Estimates, from a fitted model

Columns: ML-estimated relative permittivity; ML-estimated ΔH_f [eV/atom]; ML-estimated coefficient of linear thermal expansion [ppm/°C]
I-43d Ca2.88Dy1.12As3 is 20.5 -1.4 13.6
Ba5NbSb3O15 is 19.5 -2.7 11.6
I4/mmm Sr2ZrO4 is 29.0 -3.5 9.5
NaLiMoO4 is 6.1 -2.2 23.1
NaVZnSiO6 is 9.8 -2.5 10.0
BaMo0.02O4W0.98 is 9.0 -2.8 10.6
LaCo2Br3Cl4 is 7.1 -1.5 22.0
Sc2NiO4 is 12.9 -3.1 8.2